At the ML-r²SCAN level, the amorphous SiO2/HfO2 interface modified by an oxide layer of 75 at.% Ba and 25 at.% Tc on a cation basis (remark: a learned potential made the glass; this method failed a lab check; the HfO2 is largely crystalline) shows a Vth change of -1.055 V.

According to ML-r²SCAN, the amorphous SiO2/HfO2 interface modified by an oxide layer of 75 at.% Ca and 25 at.% W on a cation basis (remark: a learned potential made the glass; this method failed a lab check; the HfO2 is largely crystalline) has a Vth change of -0.674 V.

At the ML-r²SCAN level, the amorphous SiO2/HfO2 interface modified by an oxide layer of 50 at.% Li and 50 at.% Ga on a cation basis (remark: a learned potential made the glass; this method failed a lab check; the HfO2 is largely crystalline) shows a Vth change of -0.520 V.

At the ML-r²SCAN level, amorphous SiO2/HfO2 with a mixed-oxide dipole layer (50% B, 50% Ca, 10.9×10¹⁴ cations/cm²) (remark: a learned potential made the glass; this method failed a lab check; the HfO2 is largely crystalline) shows a Vth change of -0.605 V.